lithium hafnium nitride (Li2Hf3N8) in P4bm was studied in ML-HSE06, on the structure from r²SCAN, of the electrons alone, at long wavelengths, where its index of refraction (n) equals 2.53. IrSiTe in P21/c was studied in ML-r²SCAN, where its index of refraction (n) equals 4.02. Within ML-r²SCAN, TlH2PO4 in P-1 is found to have an index of refraction (n) of 1.73. Within ML-r²SCAN, strontium barium titanium oxide (SrBaTi2O6) in Pmc21 is found to have an index of refraction (n) of 2.32. Within ML-HSE, MnPb(SO4)3 in R3c is found to have an index of refraction (n) of 1.661. calcium rhodium tantalum oxide (Ca2RhTaO6) in P2/m was studied in ML-HSE, where its index of refraction (n) equals 2.24. lanthanum chromium oxide (La5Cr5O14) in C2/m was studied in ML-HSE, where its index of refraction (n) equals 2.35. potassium vanadium selenide (KV3Se7) in C2/m was studied in ML-HSE06, on the structure from r²SCAN, of the electrons alone, at long wavelengths, where its index of refraction (n) equals 3.23. Within ML-r²SCAN, of the electrons alone, at long wavelengths, zirconium molybdenum sulfide (ZrMo8S26) in P-1 is found to have an index of refraction (n) of 2.82. Sr6Pb12(OH)4S15I2 in C2/m was studied in ML-HSE06, of the electrons alone, at long wavelengths, where its index of refraction (n) equals 2.54. Within ML-r²SCAN and HSE06, CuInO(NO4) in Pnma is found to have an index of refraction (n) of 1.81. Rb2PaUS6 in Fm-3m was studied in ML-HSE, where its index of refraction (n) equals 2.67. Within ML-HSE, manganese vanadium oxide (Mn2VO4) in C2/c is found to have an index of refraction (n) of 2.27. gadolinium cadmium gold oxide (GdCd2Au3O8) in Pnma was studied in ML-HSE, where its index of refraction (n) equals 2.29. Within ML-r²SCAN, SrAlSnCl in P3m1 is found to have an index of refraction (n) of 3.05. lanthanum gold selenide (LaAuSe2) in Pmn21 was studied in ML-HSE, where its index of refraction (n) equals 2.84. Within ML-HSE, strontium calcium telluride (Sr2CaTe3) in P-3m1 is found to have an index of refraction (n) of 2.34. Within ML-r²SCAN, the Hf-Rh-Bi compound HfRhBi in F-43m is found to have an index of refraction (n) of 4.23. NbInCu2Ru2O8 in Pmn21 was studied in ML-r²SCAN, where its index of refraction (n) equals 3.27. scandium gallium arsenide (ScGaAs2) in R3m was studied in ML-HSEsol, of the electrons alone, at long wavelengths, where its index of refraction (n) equals 3.36. Within ML-HSE, Y2S3 in I-43m is found to have an index of refraction (n) of 2.50. Within ML-r²SCAN, lanthanum silver tin selenide (La3AgSnSe7) in P63 is found to have an index of refraction (n) of 2.84. BaYO(BO3) in P3121 was studied in ML-r²SCAN, where its index of refraction (n) equals 1.81. Within ML-HSE, Mn(MgH4)2 in P-4n2 is found to have an index of refraction (n) of 2.06. Within ML-r²SCAN and r²SCAN+rVV10, ScAuSe2 in Pmn21 is found to have an index of refraction (n) of 3.22. Zr(TeSe3)2 in P41212 was studied in ML-r²SCAN, of the electrons alone, at long wavelengths, where its index of refraction (n) equals 3.78. Mg2Co(TeO3)3 in P-1 was studied in ML-HSE, where its index of refraction (n) equals 1.94. Within ML-r²SCAN, of the electrons alone, at long wavelengths, actinium tantalum oxide (AcTaO4) in Pna21 is found to have an index of refraction (n) of 2.14. Within ML-HSE, Ag4HfS4 in I-42m is found to have an index of refraction (n) of 2.37. Within ML-HSE, La2FeAlO6 in P21/c is found to have an index of refraction (n) of 2.15. AlSiAsSe in P3m1 was studied in ML-HSE, where its index of refraction (n) equals 2.70. FrCs2Li6H9Se9 in P-1 was studied in ML-r²SCAN, where its index of refraction (n) equals 1.88.